Surrogate-model predictions for real and hypothetical materials:

* Fd-3m Ge(110) on P-4m2 AlGaAs2(112) [zincblende (110)]: ML-r²SCAN+rVV10 with HSE06 band edges valence band offset (film relative to the substrate) 0.92 eV